According to an ML model of the study of adsorption in HSE06 (starting from r2SCAN's structures), PdZrCr₂S₆(010) surface [Cm] has a S adsorption energy (HSE06) of -0.32 eV. At the ML-RPBE level, the (10-10) surface of Y5Sn3Ge [P63/mcm] shows a RPBE adsorption energy of CO of -1.33 eV.